Q: What does ML-r2SCAN+rVV10 give for the (012) surface of orthorhombic potassium palladium tungsten sulfide K₂PdWS₄ (Fddd, no. 70)?
A: The γ_surf is 0.27 J m-2.

Task: estimate the ML-r2SCAN meta-GGA result for orthorhombic Sc₂Co₃Cu₃ intermetallic (Pmmm, no. 47).
Answer: enthalpy of formation -0.09 eV/atom

Task: estimate the ML-r2SCAN meta-GGA result for trigonal lanthanum hafnium tantalum oxide LaHfTaO₆ (P3̄1c, no. 163).
Answer: shear modulus 60 GPa

Task: estimate the ML-r2SCAN meta-GGA result for tetragonal cesium beryllium fluoride Cs₃BeF₅ (I4/mcm, no. 140).
Answer: static dielectric constant 7.6

Task: estimate the ML-r2SCAN meta-GGA result for tetragonal LaIrZn₅ intermetallic (P4/mmm, no. 123).
Answer: plasma frequency 4.63 eV

Task: estimate the ML-r2SCAN meta-GGA result for the (100) surface of Cu5SiO4 (Pnnm).
Answer: γ_surf 0.65 J m-2

Q: What does an ML model of a dielectric-dependent hybrid + SOC give for the Sr₀.₅Pb₀.₅Zr₀.₇₅Hf₀.₂₅O₃/BaHfₓTi₁₋ₓO₃ (x = 0.5) heterojunction on K₀.₅Ag₀.₅NbO₃(001) (remark: this method failed a lab check)?
A: The E_v(Sr₀.₅Pb₀.₅Zr₀.₇₅Hf₀.₂₅O₃) - E_v(BaHf₀.₅Ti₀.₅O₃) is 1.05 eV.

Task: estimate the ML-r2SCAN meta-GGA result for the (101) surface of tetragonal Mg₃Mn₂Sn intermetallic (P4/mmm, no. 123).
Answer: γ_surf 0.88 J m-2